Surrogate-model predictions

We ran surrogate r2SCAN+rVV10 on Sr2SnS4(100)/TiO2(101) (I4_1/amd) and found that its work of separation is 0.63 J/m².

We ran surrogate r2SCAN+rVV10 on Ni3B(010)/Cr3C(001) and found that its work of separation is 5.49 J/m².